Surrogate-model predictions

C2221 BaNb2O6(021) on Fm-3m BaO(100) | ML-r2SCAN+rVV10 | interface separation energy: 0.56 J m⁻²
monoclinic Ir4Si5(10-1)/monoclinic MoTe2(001) junction | ML-r2SCAN+rVV10 | interface separation energy: 1.15 J m⁻²
Ni(001)/LaGaO3(100) stack | ML-r2SCAN+rVV10 (remark: this method failed a lab check: a work of adhesion's change between two substrates) | work of interfacial separation per unit area: 1.78 J m⁻²
Pm-3m NiAl(110) on P63/mmc YSF(10-10) | ML-r2SCAN+rVV10 (remark: this method failed a lab check: work of separation) | interface separation energy: 0.55 J m⁻²
tetragonal NbAs(103)/monoclinic AlWO4(20-1) junction | ML-r2SCAN+rVV10 (remark: this method failed a lab check: work of separation) | interface separation energy: 0.64 J m⁻²
hexagonal Hf(10-11)/hexagonal CuScO2(10-10) junction | ML-r2SCAN+rVV10 (remark: this method failed a lab check: work of separation) | interface separation energy: 3.31 J m⁻²
body-centered cubic Ta(100)/L12 TmIn3(100) junction | ML-r2SCAN+rVV10 | interface separation energy: 3.37 J m⁻²
hexagonal Zr(0001)/orthorhombic AlGaN2(100) [wurtzite (11-20)] junction | ML-r2SCAN+rVV10 (remark: this method failed a lab check: work of separation) | interface separation energy: 3.27 J m⁻²
P42/mnm IrO2(100) on Pm-3m TiRe(111) | ML-r2SCAN+rVV10 | interface separation energy: 5.06 J m⁻²
ζ-Fe2N-type W2C(101)/rhombohedral NiCl2(0001) junction | ML-r2SCAN+rVV10 (remark: this method failed a lab check: work of separation) | interface separation energy: 0.59 J m⁻²
CuAu-I-type MnPt(001)/hexagonal MoN(10-10) junction | ML-r2SCAN+rVV10 | interface separation energy: 3.79 J m⁻²
tetragonal TiAl3(101)/tetragonal TmOI(001) junction | ML-r2SCAN+rVV10 (remark: this method failed a lab check: work of separation) | interface separation energy: 0.52 J m⁻²